According to ML-r²SCAN, AlGaIr₂Tc₂Ti₂ [C222] has a Curie Weiss temperature of 33 K.